Compound  Space group  Method  Maximum e33 over all directions [C/m2]
Zn4HgS5  R3m  ML-DFT-r2SCAN  0.30
Ag2GeMgSe2Te2  C2, No. 5  ML-r2SCAN+rVV10 and r2SCAN  0.20
huntite-type Al3B4O12Tm  -  ML-DFT-r2SCAN  0.93
CrAs2O5N  Pmn21  ML-r2SCAN+U and HSE06  0.57
MgSe  P63mc, No. 186  ML-r2SCAN+rVV10 and r2SCAN  0.42
Ga2Te2Se  Imm2  ML-r2SCAN+rVV10 and r2SCAN  0.26
Ca3Gd4O9  R3, No. 146  ML-DFT-r2SCAN  0.69
Ge2C2O6  Pc  ML-r2SCAN+rVV10 and r2SCAN  0.75
Na3Nb3O6(SbO3)2  P31m  ML-DFT-r2SCAN  3.73
F8RaSrZn2  I-4, No. 82  ML-DFT-r2SCAN  0.16
O8SrW2Y  I-4, No. 82  ML-r2SCAN+U and HSE06  0.21
Al10MgO16  R3m, No. 160  ML-DFT-r2SCAN  0.21
Al7GaN8  Cm, No. 8  ML-DFT-r2SCAN  1.35
La2S2Te  I41md, No. 109  ML-r2SCAN+rVV10 and r2SCAN  0.47
As2K2LiRb  Pmc21, No. 26  ML-DFT-r2SCAN  0.12
H8LiN3  C2221, No. 20  ML-r2SCAN+rVV10 and r2SCAN  0.03